Calculated results with some random noise added

crystal & space group & case & functional & remark & result \\
\hline
β-gallium sesquioxide & No. 12 & complex of a Si-on-Ga substitution and a Si-on-Ga substitution (Si_{Ga}–Si_{Ga}) & approximate HSE06 hybrid DFT & - & complex binding energy (positive means attraction) for Si_{Ga}[+] + Si_{Ga}[+] → (Si_{Ga}-Si_{Ga})[2+] -0.01 eV \\
α-quartz silicon(IV) oxide & - & complex of a Hf-on-Si substitution and F at an interstitial site (Hf_{Si}–F_{i}) & approximate HSE06 hybrid DFT & the host may rearrange around Hf_Si–F_i(0); Hf_Si–F_i can rearrange into a lower defect & (0/-) defect level below the bottom of the conduction band 5.83 eV \\